Learned estimates of DFT results for materials that may not exist (not simulated directly).

formula, symmetry, case, method, remark, result
Mg2Au9Zn3, C2/c, "neutral Zn vacancy, Zn-rich", ML-DFT (r2SCAN), -, defect formation enthalpy ΔH_f 0.93 eV
CaVAs2O7, P2_1/c, "(001) slab, from the bulk band edges", ML-r2SCAN+U, -, ionization potential (IP) 6.30 eV
monolayer GaSe on Au(111), -, -, ML-r2SCAN+rVV10 with HSE06 band edges, this method failed a lab check, φ_Bn 1.03 eV
CsPTeO6, Imma, "neutral missing O atom, in the oxygen-rich limit", ML-hybrid DFT (HSE06), -, defect formation enthalpy ΔH_f 1.87 eV
KHgP3O9, P212121, -, ML-DFT (r2SCAN), -, electron effective mass m* 0.81 m0
melt-quenched amorphous titanium lanthanum oxide (Ti0.56La0.44O1.78), -, -, ML-r2SCAN+rVV10, a learned potential made the glass, Young's modulus E 98 GPa
K4TiS4, P4_2/nmc, "(100) slab, from the bulk band edges", ML-DFT (r2SCAN), -, ionization potential (IP) 4.31 eV
MgCdNiO3, P3m1, -, ML-hybrid DFT (HSE06), without LO-TO splitting, maximum zone-center phonon frequency (no LO-TO splitting) 585 1/cm
melt-quenched amorphous tantalum niobium lanthanum oxide (Ta0.56Nb0.38La0.06O2.44), -, -, ML-r2SCAN+rVV10, a learned potential made the glass, Young's modulus E 78 GPa
Ni2CaO3, Imm2, "(110) slab, from the bulk band edges", ML-hybrid DFT (HSE06), -, ionization potential (IP) 4.94 eV
Au (111)–ML MoSSe (S side down) interface, -, -, ML-r2SCAN+rVV10, -, unrelaxed work of separation W_sep 0.64 J/m2
GdAu2Si2, Pccn, -, ML-DFT (r2SCAN), -, estimated band-gap energy 0.00 eV
Li2Pd(SeO3)2, C2/m, -, ML-DFT (r2SCAN), -, effective mass of a hole (m*_h) 6.1 m0
CaCu6Ge6, Immm, -, ML-DFT (r2SCAN), -, bulk modulus B 106 GPa
Pd3Au, I4/mmm, (111) slab, ML-DFT (r2SCAN), -, work function Φ 5.06 eV
MgV2O6 (magnesium metavanadate), Pnma, (101) slab, ML-DFT (r2SCAN), -, ionization potential (IP) 8.01 eV